ML estimates (not calculations).

Calculations on 1L-MoS2 contacted by WSi2 (110) with ML-r2SCAN+rVV10 yield an ideal work of separation (unrelaxed) of 0.95 J/m^2.
Calculations on 1L-GaSe contacted by Ru (10-10) with ML-r2SCAN+rVV10 yield an ideal work of separation (unrelaxed) of 1.25 J/m^2.
With ML-r2SCAN+rVV10, we obtain for monolayer PdS2 on IrO2(110) an ideal work of separation (unrelaxed) of 0.80 J/m^2.
Calculations on 1L-SnSe contacted by Al (100) with ML-r2SCAN+rVV10 yield an ideal work of separation (unrelaxed) of 0.59 J/m^2.
Calculations on monolayer HfSe2 on Ti2CCl2 with ML-r2SCAN+rVV10 yield an ideal work of separation (unrelaxed) of 0.24 J/m^2.
Calculations on 1L-PbI2 contacted by Sb (01-12) with ML-r2SCAN+rVV10 yield an ideal work of separation (unrelaxed) of 0.23 J/m^2.
Calculations on monolayer SnSe2 on ZrSiS with ML-r2SCAN+rVV10 yield an ideal work of separation (unrelaxed) of 0.26 J/m^2.
Calculations on 1L-α-In2Se3 (tetrahedral In down) contacted by ZrTe2 with ML-r2SCAN+rVV10 yield an ideal work of separation (unrelaxed) of 0.26 J/m^2.
Calculations on 1L-BiOI contacted by Ag (100) with ML-r2SCAN+rVV10 yield an ideal work of separation (unrelaxed) of 0.50 J/m^2.
Calculations on 1L-SnSe2 contacted by Pt (110) with ML-r2SCAN+rVV10 yield an ideal work of separation (unrelaxed) of 2.59 J/m^2.
Calculations on monolayer SnS2 on TaSe2 with ML-r2SCAN+rVV10 yield an ideal work of separation (unrelaxed) of 0.24 J/m^2.
Calculations on 1L-WSi2N4 contacted by TiSe2 with ML-r2SCAN+rVV10 yield an ideal work of separation (unrelaxed) of 0.29 J/m^2.
Calculations on monolayer α-In2Se3 (octahedral In down) on Ir(111) with ML-r2SCAN+rVV10 yield an ideal work of separation (unrelaxed) of 1.65 J/m^2.
Calculations on 1L-h-BN contacted by Ni (111) with ML-r2SCAN+rVV10 yield an ideal work of separation (unrelaxed) of 0.79 J/m^2.
Calculations on 1L-α-In2Se3 (octahedral In down) contacted by NbN (100) with ML-r2SCAN+rVV10 yield an ideal work of separation (unrelaxed) of 1.88 J/m^2.
Calculations on 1L-GaTe contacted by Ag (100) with ML-r2SCAN+rVV10 yield an ideal work of separation (unrelaxed) of 0.63 J/m^2.